Q: What does ML-r2SCAN+rVV10, without spin-orbit coupling, averaged at 300 K, over all directions give for Ca3BiAs (space group Pm-3m, no. 221)?
A: The mean hole mass is 0.240 mₑ.

Task: estimate the ML-r2SCAN+rVV10 result for Cs2YTlGaCl9 (space group Fm-3m, no. 225).
Answer: hole mass 1.10 m_e

Task: estimate the ML-r2SCAN+rVV10 result for Rb3NaCdCl6 (space group R3c, no. 161).
Answer: hole mass 8.3 m_e

Task: estimate the ML-r2SCAN+rVV10 result for Sn3RuS4 (space group P63mc).
Answer: hole mass 1.38 m_e

Q: What does ML-r2SCAN+rVV10 give for Y3Ag3Bi4 (space group I-43d, no. 220)?
A: The hole mass is 0.89 m_e.

Q: What does ML-r2SCAN+U+rVV10 give for K3Na3U2Cl14 (space group P1, no. 1)?
A: The hole mass is 32.3 m_e.

Q: What does ML-r2SCAN+U give for Co3SbAs6W2O24 (space group P-1)?
A: The hole mass is 16.2 m_e.

Task: estimate the ML-r2SCAN result for KV2SbO8 (space group R3, no. 146).
Answer: hole mass 6.8 m_e

Task: estimate the ML-r2SCAN result for LaWSbO6 (space group Pna21).
Answer: hole mass 5.1 m_e

Task: estimate the ML-r2SCAN+rVV10 result for Mg9ZnTe8Se2 (space group R3m, no. 160).
Answer: hole mass 0.97 m_e

Q: What does ML-r2SCAN give for RbK(OH)2 (space group I4/m, no. 87)?
A: The hole mass is 7.5 m_e.

Task: estimate the ML-r2SCAN+rVV10 result for BiAl2GaTe6 (space group C2/c).
Answer: hole mass 0.99 m_e

Task: estimate the ML-r2SCAN result for Y5Ag5Se2S3O5 (space group I-4, no. 82).
Answer: hole mass 0.96 m_e

Task: estimate the ML-r2SCAN+U+rVV10 result for SrIn2SnBr6 (space group C2, no. 5).
Answer: hole mass 1.07 m_e

Task: estimate the ML-r2SCAN+rVV10 result for BaAu2PbSeS3 (space group P1, no. 1).
Answer: hole mass 0.56 m_e

Task: estimate the ML-r2SCAN result for FrKMgF4 (space group Cmcm).
Answer: hole mass 4.8 m_e

Q: What does ML-r2SCAN give for Sr3CaMoPb2N4Cl4 (space group P-1, no. 2)?
A: The hole mass is 3.10 m_e.

Task: estimate the ML-r2SCAN result for Na6NpO6 (space group R-3).
Answer: hole mass 48 m_e

Q: What does ML-r2SCAN+rVV10, without spin-orbit coupling, averaged at 300 K, over all directions give for TbCrS3 (space group P-1, no. 2)?
A: The mean hole mass is 0.94 mₑ.

Q: What does ML-r2SCAN+rVV10 give for ZrMn3Zn6Ge2Se10S5 (space group P-1, no. 2)?
A: The hole mass is 2.12 m_e.

Q: What does ML-r2SCAN+rVV10 give for Se19H16N2O4 (space group Pmn21, no. 31)?
A: The hole mass is 4.7 m_e.

Q: What does ML-r2SCAN+rVV10 give for C12H12CoO6 (space group P21/c, no. 14)?
A: The hole mass is 14.2 m_e.

Task: estimate the ML-r2SCAN result for potassium manganate(VII) (space group P-1, no. 2).
Answer: hole mass 14.5 m_e

Q: What does ML-r2SCAN+U give for TiMnPb6O16 (space group Cmc21)?
A: The hole mass is 4.7 m_e.